# Surrogate-model predictions for real and hypothetical materials (not calculations)

With ML-r2SCAN+rVV10, we obtain for two-layer As2S3 (bulk space group 2) (remark: this method failed a lab check) a work of adhesion of 0.261 J m-2.